Rough figures, taken from calculations and perturbed at random

aluminum nitride, vacancy-zinc pair (V_Al–Zn_Al) | approximate HSE06 hybrid DFT (remark: Zn_Al–v_Al(+1) can rearrange into a lower defect; Zn_Al–v_Al can rearrange into a lower defect) | (+/0) charge transition level above the VBM 0.81 eV
platinum, platinum-vacancy-assisted migration of platinum-site niobium | approximate r2SCAN meta-GGA (remark: The lowest form has the vacancy as far from the guest as the definition allows, so they may repel, and be kept together only by the definition) | 3D migration barrier 2.32 eV
gallium nitride, hydrogen-fluorine pair (H_i–F_i) | approximate HSE06 hybrid DFT (remark: F_i–H_i(+2) can rearrange into a lower defect; F_i–H_i can rearrange into a lower defect) | (2+/+) charge transition level above the VBM 0.1 eV
CuAu-I ordered In0.5Ga0.5As in P-4m2, vacancy-tin pair (V_Ga–Sn_In), ordered alloy | approximate HSE06 hybrid DFT (remark: Sn_In–v_Ga can rearrange into a lower defect; v_Ga can rearrange into a lower defect) | binding energy E_b (Fermi energy at the valence band edge, > 0 is attractive) -0.26 eV
ferroelectric orthorhombic hafnium oxide, tantalum-nitrogen pair (Ta_Hf–N_O) | approximate HSE06 hybrid DFT (remark: some electrons of N_O–Ta_Hf(-6) may be the host's own; N_O–Ta_Hf(-6) may not be converged; some electrons of Ta_Hf(-5) may be the host's own; Ta_Hf(-5) may not be converged) | binding energy E_b (N_O^{-} + Ta_Hf^{5-} ⇌ (N_O-Ta_Hf)^{6-}, > 0 is attractive) -0.58 eV
magnesium oxide, vacancy-nitrogen pair (V_Mg–N_O) | approximate HSE06 hybrid DFT (remark: N_O–v_Mg can rearrange into a lower defect) | (−/2−) charge transition level above the VBM 2.07 eV
beta-silicon nitride, silicon-boron pair (Si_N–B_Si) | approximate HSE06 hybrid DFT (remark: B_Si–Si_N(0) can rearrange into a lower defect; B_Si–Si_N can rearrange into a lower defect) | (+/0) charge transition level above the VBM 1.7 eV
4H-silicon carbide, oxygen-hydrogen pair (O_i–H_i) | approximate HSE06 hybrid DFT | binding energy E_b (neutral defects, > 0 is attractive) 1.66 eV
α-alumina, nitrogen-chlorine pair (N_O–Cl_O) | approximate HSE06 hybrid DFT | binding energy E_b (Cl_O^{+} + N_O^{0} ⇌ (Cl_O-N_O)^{+}, > 0 is attractive) 0.17 eV
aluminum arsenide, interstitial molybdenum (Mo_i) diffusion, charge state 0 | approximate r2SCAN meta-GGA (remark: At the highest saddle the closed shell isn't the lowest electronic state; If the spin changes on the way, to 4 unpaired electrons, the barrier in r2SCAN could be as low as 2.25 eV; If the spin changes on the way, to 4 unpaired electrons, the barrier in HSE06 could be as low as 2.22 eV; If the spin changes on the way, to 2 unpaired electrons, the barrier in r2SCAN in the smaller cell could be as low as 2.72 eV) | 3D migration barrier 3.6 eV
bixbyite scandium oxide, silicon-magnesium pair (Si_Sc–Mg_Sc) | approximate HSE06 hybrid DFT | binding energy E_b (Mg_Sc^{0} + Si_Sc^{+} ⇌ (Mg_Sc-Si_Sc)^{+}, > 0 is attractive) 0.67 eV
tetragonal tin monoxide, vacancy-vacancy pair (V_O–V_O) | approximate HSE06 hybrid DFT | binding energy E_b (V_O^{0} + V_O^{0} ⇌ (V_O-V_O)^{0}, > 0 is attractive) 0.6 eV